Predictions of a model fitted to DFT for materials that may not exist (not calculations).

| Formula | Space group | System | Theory | Remark | Result |
|---|---|---|---|---|---|
| orthorhombic CaAu₂Ga₂ | No. 62 | neutral gold vacancy, Au-rich | ML-r2SCAN meta-GGA | - | defect formation energy 1.27 eV |
| C2/m CuAl(001) on P6₃/mmc MoS₂(0001) | - | - | ML-r2SCAN+rVV10 | this method failed a lab check | work of separation 0.84 J/m² |
| orthorhombic MgSiSbP(1 0 1) | No. 24 | - | ML-r2SCAN meta-GGA | - | surface energy 0.70 J/m² |
| AlSb/ZnS0.125Se0.875 on In0.0625Ga0.9375As(001) | - | - | ML-HSE06+SOC | this method failed a lab check | electron barrier from the first layer into the second -0.01 eV |
| interface between PdSi and AlN(0001) | - | - | ML-r2SCAN with HSE06 band edges | this method failed a lab check | electron barrier 2.72 eV |
| LaYIn2O6 | P31m | - | ML-r2SCAN+rVV10 | - | bulk modulus 154 GPa |
| Sn5Si11 | P1 | Si vacancy | ML-r2SCAN with HSE06 band edges | further charges may be stable | transition level above valence band (0/-1) 0.45 eV |
| ZnAg3Pd4O14 | Imma | - | ML-r2SCAN meta-GGA | - | estimated band gap 0.00 eV |
| rhombohedral Sn₄Fe₂Zn | No. 166 | - | ML-r2SCAN meta-GGA | - | plasma frequency 4.23 eV |
| triclinic C₈H₁₄ClN₃O₄(1 1̄ 0) | No. 2 | - | ML-r2SCAN meta-GGA | - | surface energy 0.11 J/m² |
| CRhCd | Pnma | - | ML-r2SCAN meta-GGA | - | energy of formation 0.07 eV per atom |
| tetragonal CaAc₂Al₂O₇ | No. 139 | - | ML-r2SCAN meta-GGA | - | bulk modulus 170 GPa |
| a-HfO₂ with a crystalline HfYC₂ metal gate | - | - | ML-r2SCAN meta-GGA | a learned potential made the glass; this method failed a lab check | effective work function 3.51 eV |
| interface of InGaAs (In fraction 0.8125) with GaAsSb (Sb fraction 0.6875), strained to In₀.₉₃₇₅Ga₀.₀₆₂₅P (001) | - | - | ML-HSE06+SOC | this method failed a lab check | hole barrier from the first layer into the second -0.49 eV |
| orthorhombic BaCaSi(0 1 0) | No. 62 | from the bulk band edges | ML-r2SCAN meta-GGA | - | ionization potential 2.64 eV |
| cubic MgNi₆P | No. 221 | - | ML-r2SCAN meta-GGA | - | energy of formation -0.23 eV per atom |
| tetragonal KAg₂VS₄ | No. 121 | - | ML-r2SCAN+rVV10 | - | mean electron mass 1.55 electron masses |
| trigonal LiTlUS₃ | No. 164 | - | ML-HSE06 hybrid DFT | - | estimated band gap 2.15 eV |
| amorphous Ta₂₀.₃Al₇.₅Zr₃.₄O₆₈.₈ | - | - | ML-r2SCAN with HSE06's shift | a learned potential made the glass; this method failed a lab check | estimated Tauc gap 4.79 eV |
| monoclinic Cs₅Sb₈ | No. 14 | - | ML-HSE06 hybrid DFT | - | estimated band gap 1.15 eV |
| Pb(111) coating on LaOCl(001) (matlockite type) | - | - | ML-r2SCAN+rVV10 with HSE06 band edges | - | electron barrier 1.47 eV |
| Ba7Sn(GaO3)6 | R-3 | (10-10) surface | ML-r2SCAN meta-GGA | - | ionization potential 4.48 eV |
| Pmc21 ScAlN2(100) [wurtzite (11-20)] on F-43m InP(100) | - | - | ML-r2SCAN+rVV10 with HSE06 band edges | - | valence offset (film less substrate) -1.01 eV |
| Cu(001) on Ti-ended Ti2AlC(0001) (211 MAX structure) | - | - | ML-r2SCAN+rVV10 | this method failed a lab check | work of separation 4.32 J/m² |
| TaC(100) contact to 1L Bi₂Se₃ | - | - | ML-r2SCAN+rVV10 with HSE06 band edges | this method failed a lab check | electron barrier -0.89 eV |
| Fm3̄m PbSe(110)/F4̄3m AgI(111)A junction, coincidence cell 2 | - | - | ML-r2SCAN+rVV10 with HSE06 band edges | - | valence offset (film less substrate) 0.73 eV |
| triclinic ZrGa₆Si₂CN₆ | No. 1 | - | ML-r2SCAN meta-GGA | - | mean linear thermal expansion at 300 K 4.6 ppm/K |
| amorphous AgSbSe (atomic ratio Ag:Sb:Se = 16:52:32) | - | - | ML-r2SCAN meta-GGA | a learned potential made the glass | static dielectric constant 35.4 |
| monolayer MoSSe (S side down) on Ru(11-20) | - | - | ML-r2SCAN+rVV10 with HSE06 band edges | this method failed a lab check | electron barrier 0.85 eV |
| P6₃/mmc Zr(0001)/Fddd Sc₂Te₃(001) | - | - | ML-r2SCAN+rVV10 with HSE06 band edges | this method failed a lab check | electron barrier 0.09 eV |
| monoclinic ScTiSbO₆ | No. 14 | - | ML-DD-r2SCANH with spin-orbit coupling | - | estimated band gap 5.10 eV |
| C2/c Y₂MoO₆(100) on P6₃/mmc La(0001) | - | - | ML-r2SCAN+rVV10 | this method failed a lab check | work of separation 2.45 J/m² |